ML-r²SCAN+rVV10 with HSE06 band edges gives GaF3 (10-14) on a CuBSe2 (101) substrate, coincidence cell 2 a valence-band offset (GaF3 minus CuBSe2) of -5.82 eV. ML-r²SCAN+rVV10 with HSE06 band edges predicts that Ca2V2O7 (100) on a SnTe (100) substrate has a valence-band offset (Ca2V2O7 minus SnTe) of -4.37 eV. ML-r²SCAN+rVV10 with HSE06 band edges predicts that Cu2HgSiTe4 (103) on a KPrS2 (0001) substrate, coincidence cell 3 (remark: 4f levels left out) has a valence-band offset (Cu2HgSiTe4 minus KPrS2) of 0.05 eV. ML-r²SCAN+rVV10 with HSE06 band edges gives CdSnP2 (101) on a Ba2ZnBi2 (011) substrate a valence-band offset (CdSnP2 minus Ba2ZnBi2) of -1.04 eV. ML-r²SCAN+rVV10 with HSE06 band edges gives ZnPdF6 (0001) on a CuGaS2 (110) substrate a valence-band offset (ZnPdF6 minus CuGaS2) of -2.68 eV. ML-r²SCAN+rVV10 with HSE06 band edges predicts that Fm-3m NaBr(100) on Fd-3m Si(111), fit 2 has a valence-band offset (NaBr minus Si) of -3.30 eV. ML-r²SCAN+rVV10 with HSE06 band edges predicts that CaPtO3 (110) on a Zn2V2O7 (110) substrate has a valence-band offset (CaPtO3 minus Zn2V2O7) of 1.40 eV. ML-r²SCAN+rVV10 with HSE06 band edges gives Fm-3m Mg2Sn(111) on P-4m2 InGaP2(100) [zincblende (110)] a valence-band offset (Mg2Sn minus InGaP2) of 0.87 eV. ML-r²SCAN+rVV10 with HSE06 band edges predicts that P3121 Se(10-10) on F-43m BAs(110) has a valence-band offset (Se minus BAs) of -0.10 eV. ML-r²SCAN+rVV10 with HSE06 band edges gives AlSb (110) on a CuInSe2 (101) substrate a valence-band offset (AlSb minus CuInSe2) of 0.30 eV. ML-r²SCAN+rVV10 with HSE06 band edges gives NaI (100) on a GeS (001) substrate a valence-band offset (NaI minus GeS) of -1.09 eV. ML-r²SCAN+rVV10 with HSE06 band edges predicts that Pnma ThSe2(001) on Pnnm Y4Te3(100) has a valence-band offset (ThSe2 minus Y4Te3) of -0.71 eV. ML-r²SCAN+rVV10 with HSE06 band edges predicts that Fm-3m Cs2PtCl6(110) on F-43m ZnS(110) has a valence-band offset (Cs2PtCl6 minus ZnS) of -1.51 eV. ML-r²SCAN+rVV10 with HSE06 band edges predicts that BaF2 (110) on a Cu3TaSe4 (100) substrate has a valence-band offset (BaF2 minus Cu3TaSe4) of -3.66 eV. ML-r²SCAN+rVV10 with HSE06 band edges predicts that Ag2ZnSnS4 (001) on a PtS (101) substrate has a valence-band offset (Ag2ZnSnS4 minus PtS) of -0.28 eV. ML-r²SCAN+rVV10 with HSE06 band edges gives CaO (100) on a HfSiO4 (110) substrate a valence-band offset (CaO minus HfSiO4) of 2.42 eV. ML-r²SCAN+rVV10 with HSE06 band edges gives AlGa3N4 (010) [wurtzite (11-20)] on an Ag3PS4 (100) substrate a valence-band offset (AlGa3N4 minus Ag3PS4) of -0.49 eV. ML-r²SCAN+rVV10 with HSE06 band edges predicts that PbSe (110) on a CuGaSe2 (110) substrate, coincidence cell 2 has a valence-band offset (PbSe minus CuGaSe2) of 0.07 eV. ML-r²SCAN+rVV10 with HSE06 band edges predicts that BaPbO3 (121) on an InP (110) substrate has a valence-band offset (BaPbO3 minus InP) of -0.91 eV. ML-r²SCAN+rVV10 with HSE06 band edges gives Pnnm InS(010) on Pca21 CoAsS(010) a valence-band offset (InS minus CoAsS) of -0.09 eV. ML-r²SCAN+rVV10 with HSE06 band edges predicts that Fm-3m SnTe(100) on R-3m Bi2Te3(0001) has a valence-band offset (SnTe minus Bi2Te3) of 1.20 eV. ML-r²SCAN+rVV10 with HSE06 band edges gives tetragonal ZrO2 (100) on a TeO2 (110) substrate a valence-band offset (ZrO2 minus TeO2) of -0.88 eV. ML-r²SCAN+rVV10 with HSE06 band edges gives CaF2 (111) on a ZnAs (001) substrate, coincidence cell 2 a valence-band offset (CaF2 minus ZnAs) of -5.63 eV. ML-r²SCAN+rVV10 with HSE06 band edges gives HgCdTe2 (001) [zincblende (100)] on a Na2Se (111) substrate a valence-band offset (HgCdTe2 minus Na2Se) of 0.68 eV.